ML estimates for known or invented materials

amorphous Zr60Mo40 oxide / ML-r²SCAN+rVV10 (remark: a learned potential made the glass) / elastic modulus 88 GPa
melt-quenched amorphous Hf<sub>14.8</sub>La<sub>11.2</sub>Y<sub>5.4</sub>Ti<sub>4.7</sub>O<sub>63.9</sub> / ML-r²SCAN+rVV10 (remark: a learned potential made the glass) / elastic modulus 112 GPa
melt-quenched amorphous Ta<sub>24</sub>Ti<sub>5.3</sub>O<sub>70.7</sub> / ML-r²SCAN+rVV10 (remark: a learned potential made the glass) / elastic modulus 95 GPa
melt-quenched amorphous indium-antimony-selenium (6 at.% In, 18 at.% Sb and 76 at.% Se) / ML-r²SCAN+rVV10 (remark: a learned potential made the glass) / elastic modulus 18.5 GPa
melt-quenched amorphous Ta<sub>16.8</sub>Bi<sub>14.1</sub>Ti<sub>2</sub>O<sub>67.1</sub> / ML-r²SCAN+rVV10 (remark: a learned potential made the glass) / elastic modulus 70 GPa
amorphous Hf83Nb13Si4 oxide / ML-r²SCAN+rVV10 (remark: a learned potential made the glass) / elastic modulus 138 GPa
melt-quenched amorphous Si<sub>35.1</sub>Al<sub>1.5</sub>O<sub>45.7</sub>N<sub>17.8</sub> / ML-r²SCAN+rVV10 (remark: a learned potential made the glass) / elastic modulus 115 GPa
amorphous Y69Fe31 oxide / ML-r²SCAN+rVV10 (remark: a learned potential made the glass) / elastic modulus 108 GPa
amorphous cobalt-iron-silicon (46 at.% Co, 23 at.% Fe and 31 at.% Si) / ML-r2SCAN (remark: a learned potential made the glass; the modulus is about 15% above a fully relaxed glass's) / elastic modulus 182 GPa
amorphous Si28Co25B47 / ML-r2SCAN (remark: a learned potential made the glass; the modulus is about 15% above a fully relaxed glass's) / elastic modulus 177 GPa
amorphous Mo71H29 at 1.914 g/cm³ / ML-r²SCAN+rVV10 (remark: a learned potential made the glass) / elastic modulus 168 GPa
melt-quenched amorphous Si<sub>23.5</sub>B<sub>17.7</sub>O<sub>29.4</sub>N<sub>29.4</sub> / ML-r²SCAN+rVV10 (remark: a learned potential made the glass) / elastic modulus 116 GPa
melt-quenched amorphous Si<sub>17.4</sub>Ti<sub>9</sub>La<sub>4.5</sub>Y<sub>3.8</sub>O<sub>65.3</sub> / ML-r²SCAN+rVV10 (remark: a learned potential made the glass) / elastic modulus 82 GPa
amorphous Sb53Ge22Se25 / ML-r²SCAN+rVV10 (remark: a learned potential made the glass) / elastic modulus 32.5 GPa
melt-quenched amorphous Hf<sub>15.3</sub>Ti<sub>14.3</sub>Al<sub>4.4</sub>O<sub>65.9</sub> / ML-r²SCAN+rVV10 (remark: a learned potential made the glass) / elastic modulus 138 GPa
amorphous C37H25Si38 at 2.353 g/cm³ / ML-r²SCAN+rVV10 (remark: a learned potential made the glass) / elastic modulus 185 GPa
amorphous C43Si36N15O6 at 2.547 g/cm³ / ML-r²SCAN+rVV10 (remark: a learned potential made the glass) / elastic modulus 200 GPa
melt-quenched amorphous W<sub>20.9</sub>Hf<sub>4.8</sub>Ba<sub>1.1</sub>O<sub>73.3</sub> / ML-r²SCAN+rVV10 (remark: a learned potential made the glass) / elastic modulus 41.7 GPa
amorphous iron-nickel-zirconium-boron (61 at.% Fe, 25 at.% Ni, 10 at.% Zr and 4 at.% B) / ML-r2SCAN (remark: a learned potential made the glass; the modulus is about 15% above a fully relaxed glass's) / elastic modulus 130 GPa
amorphous Ta0.51La0.49O2.01 / ML-r²SCAN+rVV10 (remark: a learned potential made the glass) / elastic modulus 85 GPa
melt-quenched amorphous Si<sub>25.1</sub>Mg<sub>8.1</sub>W<sub>2.1</sub>O<sub>64.7</sub> / ML-r²SCAN+rVV10 (remark: a learned potential made the glass) / elastic modulus 70 GPa
melt-quenched amorphous Ta<sub>22.1</sub>Ba<sub>11.4</sub>O<sub>66.6</sub> / ML-r²SCAN+rVV10 (remark: a learned potential made the glass) / elastic modulus 62 GPa
melt-quenched amorphous Y<sub>15.6</sub>Zr<sub>12.1</sub>Si<sub>11.3</sub>O<sub>42.7</sub>N<sub>18.3</sub> / ML-r²SCAN+rVV10 (remark: a learned potential made the glass) / elastic modulus 121 GPa
melt-quenched amorphous In<sub>19.9</sub>Sn<sub>12</sub>Ga<sub>5.6</sub>O<sub>62.4</sub> / ML-r²SCAN+rVV10 (remark: a learned potential made the glass) / elastic modulus 116 GPa